Machine-learning estimates, not calculations

A single S atom replacing C immediately neighbouring Ge on the Si sublattice in zinc-blende SiC was studied in estimated HSE06, where its complex binding energy, Ge_Si(0) + S_C(+2) → Ge_Si–S_C(+2) equals -0.09 eV.
Within ML-estimated HSE06, the 1NN complex of a single Fe interstitial with a single O vacancy in monoclinic ZrO2 is found to have an energy gain upon v_O(+2) + Fe_i(+1) → v_O–Fe_i(+3) of 0.07 eV.
Within ML-HSE06, Cu at an interstitial site directly beside the Li_Ga substitutional defect in wurtzite GaN is found to have a binding energy for Li_Ga(-1) + Cu_i(+1) → Li_Ga–Cu_i(0) of 2.93 eV.
Within surrogate HSE06, a Ga_O substitution paired with a P atom occupying a Ga site in beta-Ga2O3 (C2/m) is found to have a binding energy (positive if they attract) (between neutral defects) of 2.47 eV.
A single Mg atom replacing Hf as a nearest neighbour of one Ta atom in place of a host Hf atom in HfSiO4 (I41/amd) was studied in surrogate HSE06, where its complex binding energy with E_F at mid-gap equals 0.7 eV.
The Ca_Al-K_Al pair in 2H-AlN was studied in surrogate HSE06, where its neutral-state association energy equals 0.84 eV.
Substitutional Ge on the Mo sublattice paired with La at a Mo site in 2H-MoS2 (P63/mmc) was studied in surrogate HSE06, where its charge-conserving binding energy for Ge_Mo(-2) + La_Mo(-1) → Ge_Mo–La_Mo(-3) equals -0.53 eV.
Within surrogate HSE06, a vacancy on the O site beside Zr substituting for Hf in HfZrO4 (Pc) (an ordered alloy) is found to have a reaction energy gain for Zr_Hf(0) + v_O(+2) → Zr_Hf–v_O(+2) of 0.1 eV.
Within estimated HSE06, a P atom occupying a Si site beside substitutional O on the Ge sublattice in zinc-blende SiGe (F-43m) (an ordered alloy) is found to have a binding energy (positive if they attract) (O_Ge(-2) + P_Si(+1) → O_Ge–P_Si(-1)) of 1.6 eV.
In on the Mg site paired with a Te_O substitution in periclase (MgO) was studied in ML-estimated HSE06, where its energy released by the reaction In_Mg(+1) + Te_O(+2) → In_Mg–Te_O(+3) equals -0.82 eV.
The V_O defect directly beside a single Nb atom replacing In in bixbyite In2O3 was studied in surrogate HSE06, where its equilibrium binding energy at the host's own trapped hole's level equals -1.28 eV.
A complex of carbon in place of one boron atom and a Co_i interstitial in zinc-blende BN was studied in estimated HSE06, where its binding energy (positive if they attract) (C_B(-1) + Co_i(-1) → C_B–Co_i(-2)) equals 1.95 eV.
The nearest-neighbour pair of an extra Fe atom between lattice sites and a single Mo atom replacing Hf in polar orthorhombic HfO2 was studied in surrogate HSE06, where its association energy for Mo_Hf(-3) + Fe_i(0) → Mo_Hf–Fe_i(-3) equals 0.97 eV.
A single Cl interstitial paired with Sn on the La sublattice at nearest-neighbour distance in rhombohedral LaAlO3 was studied in surrogate HSE06, where its binding energy (positive if they attract) (Fermi level at mid-gap) equals 0.65 eV.
The nearest-neighbour pair of Lu occupying one Sn site and one K atom in an interstitial position in cassiterite (SnO2) was studied in estimated HSE06, where its association energy for Lu_Sn(-1) + K_i(+1) → Lu_Sn–K_i(0) equals 0.6 eV.
Within ML-predicted HSE06, a complex of tin in place of one gallium atom and a V_In vacancy in In0.5Ga0.5As, with In and Ga in alternate (001) planes (the real alloy is mostly random) is found to have a binding energy (positive if they attract) (between neutral defects) of 1.03 eV.
Within ML-HSE06, C replacing an As atom next to Hf substituting for Ga in zinc-blende GaAs is found to have a binding energy (positive if they attract) (C_As(-1) + Hf_Ga(+1) → C_As–Hf_Ga(0)) of 0.5 eV.
Li replacing a Sc atom next to W at a Sc site in cubic Sc2O3 (Ia-3) was studied in surrogate HSE06, where its energy lowering upon pairing, Li_Sc(-2) + W_Sc(0) → Li_Sc–W_Sc(-2) equals 0.2 eV.
Within ML-estimated HSE06, the C_N-Sn_Si complex in β-Si3N4 is found to have an energy released by the reaction C_N(+1) + Sn_Si(0) → C_N–Sn_Si(+1) of 0.32 eV.
A nearest-neighbor pair of an extra, interstitial potassium atom and oxygen on the aluminum site in alpha-Al2O3 (R-3c) was studied in surrogate HSE06, where its reaction energy gain for O_Al(+2) + K_i(+1) → O_Al–K_i(+3) equals 0.26 eV.
The La vacancy paired with C at a site normally held by La at nearest-neighbour distance in hexagonal La2O3 was studied in ML-estimated HSE06, where its binding energy of the complex formed via C_La(+1) + v_La(-3) → C_La–v_La(-2) equals 0.92 eV.
Al on Ge's site next to W on Ge's site in rutile GeO2 was studied in ML-predicted HSE06, where its fixed-charge binding energy (q = -1) equals 0.07 eV.
Ba replacing a W atom next to Re at a W site in 2H-WS2 (P63/mmc) was studied in ML-HSE06, where its binding energy for all-neutral constituents equals 1.4 eV.
Hf at a site normally held by Si adjacent to the As-on-Si substitution in α-quartz SiO2 was studied in estimated HSE06, where its neutral binding energy equals 0.35 eV.
The Ca_In-Be_i complex in zinc-blende InP was studied in ML-predicted HSE06, where its neutral complex dissociation energy equals 2.34 eV.
Within estimated HSE06, substitutional P on the Zn site next to substitutional Sn on the Zn site in wurtzite ZnO is found to have a binding energy (positive if they attract) (between neutral defects) of 0.47 eV.
The Si_As-N_i complex in zinc-blende BAs was studied in ML-predicted HSE06, where its binding energy, neutral complex from neutral partners equals 1.5 eV.
Al on Si's site next to Sc on Si's site in orthorhombic Si2N2O was studied in surrogate HSE06, where its binding energy (positive if they attract) (Al_Si(0) + Sc_Si(+1) → Al_Si–Sc_Si(+1)) equals 0.62 eV.
The Cd_Ga-C_i pair in zinc-blende GaP (F-43m) was studied in ML-HSE06, where its binding energy of the +1 complex equals 1.22 eV.
A nitrogen interstitial beside silver replacing a silicon atom in diamond cubic Si (Fd-3m) was studied in surrogate HSE06, where its charge-neutral pair binding energy equals 1.45 eV.
Sc at a W site paired with an extra, interstitial Cr atom in bulk 2H-WSe2 was studied in ML-predicted HSE06, where its fixed-charge binding energy (q = -1) equals 1.47 eV.
Within ML-predicted HSE06, the nearest-neighbour pair of the La-on-Cd substitution and an extra Be atom between lattice sites in zinc-blende CdTe is found to have a binding energy associated with La_Cd(+1) + Be_i(+2) → La_Cd–Be_i(+3) of -0.55 eV.